According to ML-r2SCAN+rVV10, HfWNbOx glass (Hf:W:Nb = 42:31:27) (remark: a learned potential made the glass) has an E_form of -2.93 eV per atom.

At the ML-r2SCAN level, Er3S4 [P-6m2] shows an E_form of -2.31 eV per atom.

According to ML-r2SCAN, the (103) surface of Hf7SnO16 [Imm2] has an ionization potential of 6.78 eV.

According to ML-r2SCAN+rVV10 with HSE06 band edges, Fm-3m Ag(110) on P3121 GaPO4(10-12) (remark: this method failed a lab check) has a Schottky barrier Φn of 2.71 eV.

According to ML-HSE06, a substitutional chlorine impurity at the oxygen site in K2UO4 (potassium uranate) [I4/mmm, no. 139] (remark: further charges may be stable) has a (1+/0) defect level above the top of the valence band of 2.17 eV.

At the ML-HSE06 level, Fe1 O6 Ta1 W1 [P-31m, no. 162] shows a predicted energy band gap of 1.25 eV.

According to ML-r2SCAN+rVV10 with HSE06 band edges, HfS2(0001) (P-3m1) with a CdS(10-10) (P6_3mc) overlayer has a valence band offset Ev(film) − Ev(substrate) of 0.54 eV.

According to ML-r2SCAN+rVV10, ZrTaTiOx glass (Zr:Ta:Ti = 52:26:22) (remark: a learned potential made the glass) has an E of 122 GPa.

According to ML-r2SCAN+U, Mn2 O3 S9 Sc4 Zn2 [P2_1/c, no. 14] (remark: without LO-TO splitting) has an ω_max(Γ) of 570 1/cm.

At the ML-HSE06 level, Zn vacancy in ZnInSbSe [R3m] (remark: further charges may be stable) shows a (0/1−) defect level above the top of the valence band of 0.05 eV.

According to ML-r2SCAN+rVV10, Ti–Sb–Se glass (91 at.% Ti, 3 at.% Sb and 6 at.% Se) (remark: a learned potential made the glass) has a mass density (ρ) of 4.79 g/cm^3.

At the ML-r2SCAN level, Ba2Al2Te5 [Pbca] shows an electron effective mass of 0.91 mₑ.